Formula; Symmetry; Method; Debye temperature θ_D [K]
lithium iodide; No. 186; ML-r2SCAN+rVV10; 138
MgScAlTe4; Imma; ML-DFT (r2SCAN); 229
NaCa2Sb4Pt4; No. 216; ML-r2SCAN+rVV10; 192
InTiN2; No. 33; ML-DFT (r2SCAN); 397
Ni18H12O14Ca2; No. 2; ML-r2SCAN+rVV10; 552
CaAuZn2Ti; No. 44; ML-DFT (r2SCAN); 256
BaZn7Bi3Ru3; No. 12; ML-DFT (r2SCAN); 206
Sc2Pd2CuAgIn2; No. 115; ML-DFT (r2SCAN); 274
LaMgPd2In4; No. 38; ML-DFT (r2SCAN); 224
Au2Ga; No. 11; ML-DFT (r2SCAN); 160
Y2MoSi3; No. 69; ML-DFT (r2SCAN); 465
Zr3B2CS2; No. 156; ML-DFT (r2SCAN); 658
VNiCr6; No. 123; ML-DFT (r2SCAN); 522
La2CuGe3; No. 69; ML-DFT (r2SCAN); 341
Np2H2TeS; C2; ML-DFT (r2SCAN); 268
CaCs2O4; No. 11; ML-r2SCAN+U; 215
Sc3P2; No. 62; ML-DFT (r2SCAN); 535
NdRu2As2; No. 139; ML-DFT (r2SCAN); 326
InAl2SnSe6; No. 15; ML-DFT (r2SCAN); 223
Ca2Cu2La; No. 15; ML-DFT (r2SCAN); 207
NH3O4PZn; No. 148; ML-r2SCAN+rVV10; 454
La3AgSiTe7; No. 173; ML-r2SCAN+rVV10; 206
YAgZn17; No. 160; ML-DFT (r2SCAN); 337
LaNiRhMg; No. 47; ML-DFT (r2SCAN); 245